Surrogate-model predictions

1. zircon, ZrSiO4, P on the Si site beside Ge replacing a Si atom: estimated HSE06 (remark: shallow levels aren't counted) energy of the -1/-3 transition below the conduction band bottom 0.41 eV
2. HfZrO4 (space group Pc), nearest-neighbour pair of Zn occupying one Hf site and a single Lu atom replacing Zr, an ordered alloy: ML-estimated HSE06 (remark: shallow levels aren't counted) 0/-1 level below the conduction band minimum 4.7 eV
3. α-Al2O3, first-neighbour pair formed by Si substituting for O and a single In atom replacing Al: estimated HSE06 (remark: shallow levels aren't counted) E_C − ε(0/-1) 3.91 eV
4. cubic BAs, Fe_B-Mg_B complex: ML-predicted HSE06 (remark: shallow levels aren't counted) 0/-2 level below the conduction band minimum 0.71 eV
5. hexagonal La2O3, As on La's site next to Zr on La's site: estimated HSE06 (remark: shallow levels aren't counted) -1/-3 transition level relative to the CBM (downward) 0.98 eV
6. cubic GaAs, N on As's site next to interstitial Fe: ML-predicted HSE06 (remark: shallow levels aren't counted) distance of the +1/0 level below the conduction band 0.63 eV
7. fluorite CeO2, complex of one Cu atom in an interstitial position and Ta at a site normally held by Ce at nearest-neighbour separation: ML-estimated HSE06 (remark: shallow levels aren't counted) energy of the +2/+1 transition below the conduction band bottom 0.5 eV
8. monoclinic ZrO2, 1NN complex of one Si atom in place of a host Zr atom with the W-on-Zr substitution: ML-predicted HSE06 (remark: shallow levels aren't counted) -2/-3 transition level relative to the CBM (downward) 0.02 eV
9. zinc-blende InP, Co_i defect adjacent to one In atom in an interstitial position: ML-HSE06 (remark: shallow levels aren't counted) E_C − ε(+1/0) 0.05 eV
10. wurtzite GaN (space group P63mc), complex of a V_N vacancy and an O interstitial: ML-estimated HSE06 (remark: shallow levels aren't counted) CBM-referenced depth of ε(+1/-1) 1.12 eV
11. HfO2 (space group Pca21), Lu_Hf-Mn_i pair: ML-estimated HSE06 (remark: shallow levels aren't counted) distance of the +2/+1 level below the conduction band 3.75 eV
12. β-Ga2O3, F_O substitution beside arsenic on the gallium site: estimated HSE06 (remark: shallow levels aren't counted) distance of the +3/+1 level below the conduction band 2.01 eV
13. zinc-blende ZnS (space group F-43m), substitutional C on the Zn sublattice paired with Mo replacing a Zn atom: ML-predicted HSE06 (remark: shallow levels aren't counted) distance of the +4/+3 level below the conduction band 3.01 eV
14. wurtzite AlN, empty N lattice site paired with As at a site normally held by N at nearest-neighbour distance: ML-predicted HSE06 (remark: shallow levels aren't counted) ε(+2/+1) measured down from the conduction band edge 4.51 eV
15. wurtzite ZnO, single C atom replacing O in the first coordination shell of the Cu_Zn substitutional defect: ML-estimated HSE06 (remark: shallow levels aren't counted) +3/+2 thermodynamic level below the CBM 2 eV
16. 4H-SiC (space group P63mc), Nb_C-Ti_C complex: ML-predicted HSE06 (remark: shallow levels aren't counted) charge transition level (+1/0) below the conduction band minimum 0.68 eV